Every entry in this file is a machine-learned estimate of what the listed functional would return, not a calculated or measured result. Some random noise has been added.

System: the interface between Pd(111) and delafossite-type PtCoO2(11-20) containing F at 3/4 monolayer coverage (remark: not checked against measurements); functional: ML-r2SCAN; relaxed adhesion energy (work per area to split the interface, minimized over which surface keeps the impurity): 2.13 J/m².
Checked the ML-r2SCAN interfacial dopant segregation energy for the N_i defect at the interface of Ag (fcc) on SiGe(001) (remark: an idealized interface) and got -0.8 eV.
The ML-r2SCAN result for the dopant segregation energy of the Ga_Si substitutional defect where Nb3Sn (relaxed from COD 1523423) meets Si(001) (remark: an idealized interface) is -1.2 eV.
The ML-r2SCAN value of the relaxed work of separation (cost per unit area of detaching the film, with the impurity on the more favourable face) for the Pb(001)/Sn-ended Zr2SnC(0001) (211 MAX structure) boundary decorated with 5.1e14 atoms/cm² of F (remark: not checked against measurements) is about 0.6 J/m2.
Estimated binding energy (cost of moving the two defects far apart, all species neutral) for the nearest-neighbour pair of Co occupying one W site and a vacancy on the W sublattice in monolayer WS2 (ML-HSE06): 0.4 eV.
